Neural-network predictions for possibly hypothetical materials (not simulated directly):

TcInH2Cl8 (space group Fmm2) was studied in ML-r²SCAN+U+rVV10, where its hole DOS effective mass equals 6.8 mₑ.

Within ML-r²SCAN+rVV10, C8H12O6N2 (space group P21/c) is found to have a hole DOS effective mass of 10.9 mₑ.

Al8O18B4 (space group C2/m) was studied in ML-r2SCAN meta-GGA, where its hole DOS effective mass equals 9.8 mₑ.

Within ML-r²SCAN+rVV10, GeC3BrH4Cl2 (space group P-1) is found to have a hole DOS effective mass of 4.2 mₑ.

Within ML-r²SCAN+rVV10, Ga2RaCl8 (space group C2/m) is found to have a hole DOS effective mass of 6.6 mₑ.

Ti15PtO32 (space group C2) was studied in ML-r2SCAN meta-GGA, where its hole DOS effective mass equals 6.3 mₑ.

Ca2NdSbO6 (space group P21/c) was studied in ML-r2SCAN meta-GGA, where its hole DOS effective mass equals 5.8 mₑ.

Within ML-r2SCAN meta-GGA, Na2CeSe3 (space group C2/c) is found to have a hole DOS effective mass of 6.6 mₑ.

Within ML-r²SCAN+rVV10, C6H18F4SnP2 (space group P2_1/c) is found to have a hole DOS effective mass of 8.3 mₑ.

PaNaCsCl6 (space group P-31c) was studied in ML-r²SCAN+rVV10, where its hole DOS effective mass equals 25.0 mₑ.

Within ML-r²SCAN+rVV10, C3H6FN3O4 (space group Cmc21) is found to have a hole DOS effective mass of 11.5 mₑ.

Within ML-r2SCAN meta-GGA, Ti3Cu2O7 (space group R3m) is found to have a hole DOS effective mass of 11.8 mₑ.